Approximate values from a learned model for possibly hypothetical materials (not simulated directly):

According to ML-r2SCAN meta-GGA, WIr on BeTe(001) has an interface energy of 1.67 J/m2.